Compound  Space group  Theory  Result
monoclinic FeLi₂Sb₂Te₅  C2/m  ML-r2SCAN meta-GGA  largest local moment 3.46 μ_B
monoclinic Co₁₂O₃₅Sr₁₈  C2/c  ML-r²SCAN+U shifted to the HSE06 gap  estimated offset of the absorption onset above the band gap 0.110 eV